Estimates, from a fitted model

For each compound: ML-estimated bandgap [electronvolts]; ML-estimated bulk modulus [gigapascals]
Li2EuSiTe4 = 1.67 27.6
Ca1 S2 Sr1 = 4.31 58
Cl1 N1 O8 Se2 Zn3 = 4.24 41.3
Ce1 Mg3 Sb3 = 0.49 43.3
Ag3As0.11Sm0.89S3 = 1.81 57
Cs2 O2 Zn1 = 3.82 35.8
Cl1 Cu1 F4 Rh1 = 2.08 45.6
PbBa0.04I1.96 [Pnma] = 2.60 16.2
Gd1 Rb1 Se4 Sn1 Zn1 = 1.86 29.4
CsSbSe6 = 1.60 14.1
SmCrN3 = 1.10 165
FeIn5H16N2O14 = 2.94 62
F1 O8 P1 Pr4 = 5.34 123
C2 Fe1 I2 O2 [No. 12] = 2.54 14.5
Rb0.8Cs1.2SnHgTe4 = 1.20 14.5
KPS2O7 = 6.05 18.9